Surrogate-model predictions

estimated HSE06 run on monoclinic ZrO2 (space group P21/c), 1NN complex of one Ca atom in place of a host Zr atom with one Li atom in an interstitial position finished: binding energy of the complex formed via Ca_Zr(0) + Li_i(+1) → Ca_Zr–Li_i(+1) = 0.32 eV
ML-predicted HSE06 run on zinc-blende GaAs (space group F-43m), Fe_Ga-Si_As complex finished: binding energy (positive if they attract) (Fe_Ga(-1) + Si_As(-1) → Fe_Ga–Si_As(-2)) = -0.49 eV
surrogate HSE06 run on h-BN (space group P63/mmc), first-neighbour pair formed by Be at an interstitial site and the As_N substitutional defect finished: binding energy when E_F lies at the valence band's top = -0.43 eV
estimated HSE06 run on 2H-WSe2 (space group P63/mmc), Sr_W-Ta_W pair finished: energy released by the reaction Sr_W(+1) + Ta_W(-1) + h⁺ → Sr_W–Ta_W(+1) = 0.74 eV
estimated HSE06 run on β-Ga2O3 (space group C2/m), one Li atom in place of a host Ga atom immediately neighbouring C at an interstitial site finished: binding energy (positive if they attract) (Li_Ga(+1) + C_i(+2) → Li_Ga–C_i(+3)) = 2.17 eV
ML-HSE06 run on 4H-SiC, boron substituting for silicon paired with interstitial beryllium finished: binding energy (positive if they attract) (B_Si(-1) + Be_i(+2) → B_Si–Be_i(+1)) = 2.59 eV
ML-estimated HSE06 run on MgO (space group Fm-3m), nearest-neighbor pair of a Cr atom at an interstitial site and B in place of one Mg atom finished: complex binding energy with E_F at the conduction band's bottom = 2.84 eV
surrogate HSE06 run on wurtzite GaN (space group P63mc), Y substituting for Ga directly beside Y occupying one Ga site finished: pair binding energy for a Fermi level at mid-gap = -0.11 eV
estimated HSE06 run on α-Al2O3, H atom at an interstitial site beside a Fe atom at an interstitial site finished: fixed-charge binding energy for Fe_i(0) + H_i(+1) → Fe_i–H_i(+1) = 1.15 eV
estimated HSE06 run on diamond cubic Si (space group Fd-3m), interstitial N next to the Ga-on-Si substitution finished: binding energy of the complex formed via Ga_Si(-1) + N_i(+1) → Ga_Si–N_i(0) = 0.93 eV
ML-HSE06 run on fluorite CaF2, Sr replacing a Ca atom next to an extra, interstitial F atom finished: binding energy at E_F = mid-gap = 0.27 eV
ML-predicted HSE06 run on low quartz (SiO2), Be_Si-Na_i pair finished: charge-conserving binding energy for Be_Si(-1) + Na_i(+1) → Be_Si–Na_i(0) = 1.8 eV
estimated HSE06 run on crystalline InGaZnO4, with Ga and Zn ordered in rows, vacant Zn site as a nearest neighbour of Zr on the Zn sublattice finished: fixed-charge binding energy (q = 0) = 1.81 eV
estimated HSE06 run on tetragonal SrTiO3, Ba on Ti's site next to Mg on Sr's site finished: binding energy (positive if they attract) (Ba_Ti(0) + Mg_Sr(0) → Ba_Ti–Mg_Sr(0)) = 0.75 eV
ML-predicted HSE06 run on wurtzite ZnO (space group P63mc), first-neighbour pair formed by Y at a site normally held by Zn and the Hf_Zn substitutional defect finished: pair binding energy at total charge +3 = -0.83 eV
ML-HSE06 run on o-HfO2 (space group Pca21), nearest-neighbour configuration of the In-on-Hf substitution and a single Ta atom replacing Hf finished: neutral binding energy = 4.3 eV
surrogate HSE06 run on rutile TiO2, Ga at a Ti site next to a N atom occupying an O site finished: binding energy in the neutral charge state = 1.42 eV
ML-HSE06 run on rutile GeO2, Ti on Ge's site next to interstitial Li finished: binding energy in the neutral charge state = 0.07 eV
ML-HSE06 run on wurtzite AlN, substitutional arsenic on the nitrogen sublattice paired with interstitial hydrogen finished: binding energy (positive if they attract) (As_N(0) + H_i(-1) → As_N–H_i(-1)) = 0.28 eV
ML-estimated HSE06 run on C (space group Fd-3m), Al substituting for C as a nearest neighbour of Se at a site normally held by C finished: reaction energy gain for Al_C(-1) + Se_C(+2) → Al_C–Se_C(+1) = 2.48 eV
ML-predicted HSE06 run on bixbyite In2O3, Se_O-V_O complex finished: binding energy (positive if they attract) (Se_O(+4) + v_O(+2) → Se_O–v_O(+6)) = -1.74 eV
surrogate HSE06 run on bixbyite Y2O3, Li at an Y site next to a Be interstitial finished: binding energy in the neutral charge state = 8.51 eV
ML-predicted HSE06 run on Hf0.5Zr0.5O2 in hafnia's polar orthorhombic form, with Hf and Zr in alternate (001) planes, N on O's site next to interstitial Zr finished: binding energy of the complex formed via N_O(-1) + Zr_i(+4) → N_O–Zr_i(+3) = 1.53 eV
surrogate HSE06 run on hafnon, HfSiO4, Be on Hf's site next to Mo on Si's site finished: binding energy associated with Be_Hf(-2) + Mo_Si(-2) → Be_Hf–Mo_Si(-4) = -0.4 eV
ML-predicted HSE06 run on diamond-cubic Ge (space group Fd-3m), complex of an interstitial Mn atom and In substituting for Ge at nearest-neighbour separation finished: pair binding energy at total charge 0 = 0.55 eV
surrogate HSE06 run on 2H-WS2 (space group P63/mmc), C_S-Ge_W complex finished: binding energy when E_F lies at the valence band's top = 0.11 eV
surrogate HSE06 run on zinc-blende GaP (space group F-43m), V_Ga defect next to substitutional S on the P site finished: charge-neutral pair binding energy = 2.82 eV
ML-estimated HSE06 run on zinc-blende ZnTe, Mg_Zn-Mg_Zn pair finished: binding energy (positive if they attract) (Mg_Zn(0) + Mg_Zn(0) → Mg_Zn–Mg_Zn(0)) = 0.06 eV
ML-HSE06 run on β-Si3N4, O_i defect directly beside the Mn interstitial finished: E_B (neutral) = 3.32 eV
ML-predicted HSE06 run on zinc-blende AlAs (space group F-43m), nearest-neighbour pair of the Zr_Al substitutional defect and a single K interstitial finished: energy gain upon Zr_Al(0) + K_i(+1) → Zr_Al–K_i(+1) = 0.22 eV
ML-estimated HSE06 run on sphalerite-type CdTe, substitutional Ca on the Cd site directly beside a single Mg atom replacing Cd finished: binding energy of the complex formed via Ca_Cd(0) + Mg_Cd(0) → Ca_Cd–Mg_Cd(0) = 0.04 eV
ML-HSE06 run on zinc-blende ZnSe (space group F-43m), substitutional Al on the Zn sublattice next to a C_i interstitial finished: binding energy (positive if they attract) (Al_Zn(+1) + C_i(+2) → Al_Zn–C_i(+3)) = -0.72 eV